Estimated by a model fitted to DFT

According to ML-predicted r2SCAN+rVV10, hexagonal Ru2B3(10-10)/marcasite-type OsSb2(010) (remark: this method failed a lab check: work of separation) has a W_sep of 2.5 J/m². According to ML-predicted r2SCAN+rVV10, Pm-3m ErMg(110) on Fd-3m LaNi2(110) has a W_sep of 2.7 J/m².